Estimated by a model fitted to DFT

Task: estimate the ML-estimated r2SCAN+rVV10 result for the NiB(010)/Cu3TaTe4(110) interface (remark: this method failed a lab check: work of separation).
Answer: work of separation 0.89 J/m²

Task: estimate the ML-estimated r2SCAN+rVV10 result for the La2O2S(01-11)/BaAgP(10-10) interface.
Answer: work of separation 0.55 J/m²

Q: What does ML-estimated r2SCAN+rVV10 give for the In(101)/CoCr2O4(111) interface (remark: this method failed a lab check: work of separation)?
A: The work of separation is 1.29 J/m².

Q: What does ML-estimated r2SCAN+rVV10 give for the MgAu(111)/Ti2InN(0001) interface?
A: The work of separation is 3.3 J/m².

Task: estimate the ML-estimated r2SCAN+rVV10 result for the ThIr5(0001)/Ru(0001) interface.
Answer: work of separation 5.7 J/m²

Q: What does ML-estimated r2SCAN+rVV10 give for Fm-3m Al(110) on Pm-3m Ti3AlN(100)?
A: The work of separation is 2.22 J/m².

Q: What does ML-estimated r2SCAN+rVV10 give for Pm-3m TiIr3(111) on P6/mmm La10Si8O3(10-10)?
A: The work of separation is 3.46 J/m².

Task: estimate the ML-estimated r2SCAN+rVV10 result for P-4m2 InGaSb2(100) [zincblende (110)] on Cc Cu2GeS3(010).
Answer: work of separation 0.6 J/m²

Task: estimate the ML-estimated r2SCAN+rVV10 result for the TiIr3(110)/Ti8Se3(001) interface.
Answer: work of separation 4.78 J/m²

Task: estimate the ML-estimated r2SCAN+rVV10 result for the HfSi(210)/ferroelectric orthorhombic ZrO2(100) interface (remark: this method failed a lab check: work of separation).
Answer: work of separation 1.8 J/m²

Task: estimate the ML-estimated r2SCAN+rVV10 result for I4/mmm TiAl3(001) on Pna21 MgGeN2(010) (remark: this method failed a lab check: work of separation).
Answer: work of separation 2.84 J/m²

Task: estimate the ML-estimated r2SCAN+rVV10 result for the Er(0001)/YbSi2(11-20) interface.
Answer: work of separation 2.54 J/m²

Task: estimate the ML-estimated r2SCAN+rVV10 result for the VB(101)–Ir(111) interface (remark: this method has passed no lab check, and failed one on pairs that react).
Answer: work of separation 4.65 J/m²

Q: What does ML-estimated r2SCAN+rVV10 give for the K(110)/InGaO3(0001) interface (remark: this method failed a lab check: work of separation)?
A: The work of separation is 1.65 J/m².

Task: estimate the ML-estimated r2SCAN+rVV10 result for the Rh(111)/Cu2SnTe3(101) interface.
Answer: work of separation 2.04 J/m²

Q: What does ML-estimated r2SCAN+rVV10 give for the PbS(100)/Sr2Si(001) interface?
A: The work of separation is 1.07 J/m².

Task: estimate the ML-estimated r2SCAN+rVV10 result for the TlI(010)/TiS3(001) interface.
Answer: work of separation 0.31 J/m²

Q: What does ML-estimated r2SCAN+rVV10 give for the ScPd3(111)/GaAsO4(0001) interface (remark: this method failed a lab check: work of separation)?
A: The work of separation is 1.98 J/m².

Task: estimate the ML-estimated r2SCAN+rVV10 result for the Zr2Si(211)/Zn(10-10) interface.
Answer: work of separation 2.62 J/m²

Q: What does ML-estimated r2SCAN+rVV10 give for the Nb5Si3(101)/BiTaO4(010) interface (remark: this method failed a lab check: work of separation)?
A: The work of separation is 2.42 J/m².

Task: estimate the ML-estimated r2SCAN+rVV10 result for C2/m TaSb2(10-1) on R-3m Bi3Se4(0001).
Answer: work of separation 0.69 J/m²

Task: estimate the ML-estimated r2SCAN+rVV10 result for the YGe3(001)/Li2Te(111) interface (remark: this method failed a lab check: work of separation).
Answer: work of separation 0.6 J/m²

Q: What does ML-estimated r2SCAN+rVV10 give for P4/mmm NbRu(101) on R-3m KErTe2(0001) (remark: this method failed a lab check: work of separation)?
A: The work of separation is 0.37 J/m².

Task: estimate the ML-estimated r2SCAN+rVV10 result for the BaNbO3(111)/AuZn(111) interface.
Answer: work of separation 2.25 J/m²

Task: estimate the ML-estimated r2SCAN+rVV10 result for the Ni2In3(10-10)/YB12(111) interface.
Answer: work of separation 3.42 J/m²

Task: estimate the ML-estimated r2SCAN+rVV10 result for R-3m RbLaS2(0001) on R-3m KErTe2(0001).
Answer: work of separation 1.03 J/m²

Q: What does ML-estimated r2SCAN+rVV10 give for the Mo2C(111)/BaSnF6(11-20) interface (remark: this method failed a lab check: work of separation)?
A: The work of separation is 0.78 J/m².

Q: What does ML-estimated r2SCAN+rVV10 give for the CsHgF3(100)/Li3Sb(100) interface?
A: The work of separation is 2.88 J/m².

Q: What does ML-estimated r2SCAN+rVV10 give for the Pd7Se4(100)/Re(10-11) interface?
A: The work of separation is 4.01 J/m².

Task: estimate the ML-estimated r2SCAN+rVV10 result for the ZrMo2(110)/Ca2GeO4(010) interface (remark: this method failed a lab check: work of separation).
Answer: work of separation 1.78 J/m²

Task: estimate the ML-estimated r2SCAN+rVV10 result for the TaN(10-11) (P-62m)/LuMg(100) interface.
Answer: work of separation 3.49 J/m²

Task: estimate the ML-estimated r2SCAN+rVV10 result for Zn(0001) on CaTiO3(001) (orthorhombic perovskite structure) (remark: this method failed a lab check: a work of adhesion's change between two substrates).
Answer: work of separation 0.63 J/m²